At the ML-HSE06 on a learned potential's paths level, interstitial Sr diffusion in strontium molybdate (#88) (ion charge: 2, path: the easiest) shows a migration barrier of 0.4 eV. According to ML-hybrid DFT (HSE06), a Na antisite on the Ti site in GeK2Na2O6Ti (#15) (remark: further charges may be stable) has a (0/-) CTL above the VBM of 1.8 eV. At the ML-HSE06 with spin–orbit coupling level, AlSb/InxGa1−xAs (x = 0.9375), strained to InP0.9375Sb0.0625 (110) (remark: this method failed a lab check) shows a conduction band lineup (second layer measured from the first layer) of -0.9 eV. According to ML-DFT (r2SCAN), the Ge(100)–ZrIr2 interface has an interfacial energy of 0.7 J m-2.